Machine-learning estimates, not calculations

compound	method	remark	work of separation [J/m²]
Pt(111)/TiAl(001) stack	ML-predicted r2SCAN+rVV10	-	6.34
P4/mmm CuAu(101) on P63mc CdSe(10-10)	ML-predicted r2SCAN+rVV10	this method failed a lab check: work of separation	1.01
FeNi₃(100)/Ti₃O(101̄0) stack	ML-predicted r2SCAN+rVV10	-	4.72
Pmmn Cu3Al(001) on P-3m1 BaMg2P2(0001)	ML-predicted r2SCAN+rVV10	this method failed a lab check: work of separation	1.43
Co₂MnGa(111)/BaMg₂As₂(0001) stack	ML-predicted r2SCAN+rVV10	this method failed a lab check: work of separation	2.06
Fm-3m Pb(100) on P63mc CdBr2(0001) [4H polytype]	ML-predicted r2SCAN+rVV10	this method failed a lab check: work of separation	0.28
I4/mcm W5Si3(101) on P42/mnm MoO2(101)	ML-predicted r2SCAN+rVV10	-	3.24
Imma BaAg2(011) on P21/m MoTe2(001)	ML-predicted r2SCAN+rVV10	-	0.89